Values estimated by a neural network for possibly hypothetical materials.

At the ML-r2SCAN+rVV10 level, the (001) surface of orthorhombic PaLa3O7 (Cmcm, #63) shows an E_surf of 1.2 J m⁻².